# Values estimated by a neural network for materials that may not exist

RuAl(110)/GaTe monolayer junction | ML-r²SCAN+rVV10 with HSE06 band edges (remark: this method failed a lab check) | electron barrier: 0.79 eV
RuO2(110)/ZrS2 monolayer junction | ML-r²SCAN+rVV10 with HSE06 band edges (remark: this method failed a lab check) | electron barrier: 0.60 eV